These calculated values have been blurred a little, so none is exact

According to approximate r2SCAN, interstitial B diffusion in zincblende zinc sulphide (charge state -1) has a migration barrier (in all three dimensions) of 0.54 eV.
According to approximate HSE06, interstitial Ti diffusion in ordered crystalline IGZO (charge state +4) (remark: In r2SCAN a form with the displaced host atom further from the guest, or the host further rearranged, lies up to 0.9 eV below the lowest compact form) has a migration barrier (along [0 1 0]) of 1.68 eV.
According to approximate HSE06, diffusion of the Zr(Hf)-V(Hf) complex in polar orthorhombic hafnia (charge state -4) (remark: The r2SCAN search in 96 sites also met a path whose top is at only about 2.3 eV) has a migration barrier (within the (0 1 0) plane) of 2.03 eV.
At the approximate r2SCAN level, Zr migration by the interstitial mechanism in Ga2O3 (C2/m) (β-phase, charge +4) (remark: In r2SCAN a form with the displaced host atom further from the guest, or the host further rearranged, lies up to 0.2 eV below the lowest compact form) shows a migration barrier (along [0 1 0]) of 1.7 eV.
At the approximate HSE06 level, interstitial Ni diffusion in bixbyite yttria (charge state 0) shows a migration barrier (in all three dimensions) of 1.7 eV.
According to approximate r2SCAN, interstitial Si diffusion in hexagonal lanthana (charge state 0) has a migration barrier (within the (0 0 1) plane) of 1.09 eV.
According to approximate r2SCAN, interstitial C diffusion in zincblende boron arsenide (charge state -2) has a migration barrier (at least along [0 0 1]) of 1.16 eV.
At the approximate r2SCAN level, diffusion of the Ga(Y)-V(Y) complex in rhombohedral yttrium oxyfluoride (charge state -3) shows a migration barrier (within the (0 0 1) plane) of 2.91 eV.